Rough figures, taken from calculations and perturbed at random

crystal & symmetry & system & functional & remark & result \\
\hline
anatase TiO2 & I41/amd & Al on Ti's site next to Y on Ti's site & approximate HSE06 & the host may rearrange around Al_Ti–Y_Ti(+1); a lower state of Al_Ti–Y_Ti(+1) may be missing & (0/1+) thermodynamic transition level above the valence band edge 0.69 eV \\
ordered Hf0.5Zr0.5O2 & Pc & complex formed by a substitutional scandium impurity at the hafnium site and a hydrogen interstitial defect (Sc_Hf–H_i), ordered alloy & approximate HSE06 & - & (0/1+) thermodynamic transition level above the valence band edge 0.7 eV \\
CuAu-I ordered In0.5Ga0.5As & P-4m2 & complex formed by a substitutional silicon impurity at the gallium site and the indium vacancy (Si_Ga–V_In), ordered alloy & approximate HSE06 & Si_Ga–v_In(-1) can rearrange into a lower defect; Si_Ga–v_In can rearrange into a lower defect & (1-/0) thermodynamic transition level above the valence band edge 0.68 eV \\
α-aluminum(III) oxide & R-3c & substitutional carbon impurity at the oxygen site (C_O) & approximate HSE06 & C_O(+4) may not be converged & (3+/4+) thermodynamic transition level above the valence band edge 0.99 eV \\
wurtzite AlN & P63mc & Sc on Al's site next to a vacancy of Al & approximate HSE06 & Sc_Al–v_Al can rearrange into a lower defect & (3-/2-) thermodynamic transition level above the valence band edge 2.77 eV \\
monoclinic ZrO2 & P21/c & Ti on Zr's site next to a vacancy of O & approximate HSE06 & - & (2+/3+) thermodynamic transition level above the valence band edge 0.26 eV \\
monoclinic hafnium(IV) oxide & P21/c & complex formed by a substitutional fluorine impurity at the oxygen site and a substitutional nitrogen impurity at the oxygen site (F_O–N_O) & approximate HSE06 & F_O–N_O(+6) may not be converged & (5+/6+) thermodynamic transition level above the valence band edge 0.68 eV \\
rock-salt magnesium monoxide & - & complex formed by a substitutional nitrogen impurity at the oxygen site and a substitutional sodium impurity at the magnesium site (N_O–Na_Mg) & approximate HSE06 & - & (0/3+) thermodynamic transition level above the valence band edge 0.22 eV \\
3C-carborundum & - & complex formed by antisite carbon on the silicon sublattice and antisite carbon on the silicon sublattice (C_Si–C_Si) & approximate HSE06 & - & (1+/2+) thermodynamic transition level above the valence band edge -0.34 eV \\
zirconium(IV) silicate (ZrSiO4) & I41/amd & complex formed by a substitutional fluorine impurity at the oxygen site and a hydrogen interstitial defect (F_O–H_i) & approximate HSE06 & - & (0/2+) thermodynamic transition level above the valence band edge 3.86 eV \\
diamond (carbon) & - & complex formed by arsenic at a substitutional site and a carbon self-interstitial (As_C–C_i) & approximate HSE06 & - & (1-/0) thermodynamic transition level above the valence band edge 4.36 eV \\
zinc-blende aluminium arsenide & F-43m & complex formed by a substitutional silicon impurity at the aluminum site and the arsenic vacancy (Si_Al–V_As) & approximate HSE06 & Si_Al–v_As can rearrange into a lower defect & (0/2+) thermodynamic transition level above the valence band edge 0.6 eV \\
α-quartz germanium(IV) oxide & P3121 & complex formed by a substitutional nitrogen impurity at the oxygen site and a substitutional silicon impurity at the germanium site (N_O–Si_Ge) & approximate HSE06 & the host may rearrange around N_O–Si_Ge(+2) & (1+/2+) thermodynamic transition level above the valence band edge 1.03 eV \\
quartz (silicon(IV) oxide) & P3221 & complex formed by a substitutional carbon impurity at the oxygen site and a substitutional sulfur impurity at the oxygen site (C_O–S_O) & approximate HSE06 & C_O–S_O(+3) may not be converged; the host may rearrange around C_O–S_O(+2) & (2+/3+) thermodynamic transition level above the valence band edge 0.27 eV \\
monoclinic gallium sesquioxide & - & complex formed by a substitutional indium impurity at the gallium site and a hydrogen interstitial defect (In_Ga–H_i) & approximate HSE06 & at or just beyond a band edge in HSE06 & (1-/1+) thermodynamic transition level above the valence band edge 4.73 eV \\
sphalerite zinc telluride & - & complex formed by the tellurium vacancy and the zinc vacancy (V_Te–V_Zn) & approximate HSE06 & - & (2-/0) thermodynamic transition level above the valence band edge 1.48 eV \\
rutile tin(IV) oxide & P42/mnm & complex formed by a substitutional antimony impurity at the tin site and a substitutional zinc impurity at the tin site (Sb_Sn–Zn_Sn) & approximate HSE06 & - & (1+/2+) thermodynamic transition level above the valence band edge 0.62 eV \\
wurtzite GaN & P63mc & Cd on Ga's site next to Mn on Ga's site & approximate HSE06 & - & (0/1+) thermodynamic transition level above the valence band edge 0.35 eV \\
Cu2O & Pn-3m & vacancy of O next to a vacancy of O & approximate HSE06 & - & (1-/0) thermodynamic transition level above the valence band edge 1.85 eV \\
h-BN & P63/mmc & B vacancy & approximate HSE06 & v_B(-3) may not be converged; v_B can rearrange into a lower defect & (3-/2-) thermodynamic transition level above the valence band edge 4.62 eV \\
HfSiO4 & I41/amd & Ti on Hf's site next to a vacancy of Hf & approximate HSE06 & the host may rearrange around Ti_Hf–v_Hf(+2); the host may rearrange around Ti_Hf–v_Hf(+1) & (1+/2+) thermodynamic transition level above the valence band edge 0.77 eV \\
β-trisilicon tetranitride & - & complex formed by a substitutional phosphorus impurity at the silicon site and an oxygen interstitial defect (P_Si–O_i) & approximate HSE06 & the host may rearrange around P_Si–O_i(-3) & (3-/1-) thermodynamic transition level above the valence band edge 4.46 eV \\
bixbyite diindium trioxide & - & complex formed by a substitutional gallium impurity at the indium site and a substitutional nitrogen impurity at the oxygen site (Ga_In–N_O) & approximate HSE06 & the host may rearrange around Ga_In–N_O(+4) & (3+/4+) thermodynamic transition level above the valence band edge -0.01 eV \\
indium gallium zinc oxide (InGaZnO4) & P2/m & complex formed by a substitutional nitrogen impurity at the oxygen site and the zinc vacancy (N_O–V_Zn), ordered alloy & approximate HSE06 & the host may rearrange around N_O–v_Zn(+1); N_O–v_Zn can rearrange into a lower defect & (2-/1+) thermodynamic transition level above the valence band edge 2.05 eV \\